Surrogate-model predictions for known or invented materials (not simulated directly)

| Formula | Symmetry | Functional | E_form [eV/atom] |
|---|---|---|---|
| UBi2Cs3Cl9 | P-3m1, trigonal | ML-r2SCAN+U | -1.84 |
| Sn12Li3S8N8 | P2/m, monoclinic | ML-DFT (r2SCAN) | -0.37 |
| Ir3Sn2Al5YLa | Immm, orthorhombic | ML-r2SCAN+rVV10 | -0.82 |
| Pt4Ba2SbAs2 | I-4m2, tetragonal | ML-DFT (r2SCAN) | -0.86 |
| Sn4AsTeSe2 | P2/m, monoclinic | ML-r2SCAN+rVV10 | -0.27 |
| GaPdBa | C2/m, monoclinic | ML-DFT (r2SCAN) | -0.66 |
| MgSc3O | P3m1, trigonal | ML-DFT (r2SCAN) | -1.27 |
| AuNiZr4 | P4/mmm, tetragonal | ML-DFT (r2SCAN) | -0.34 |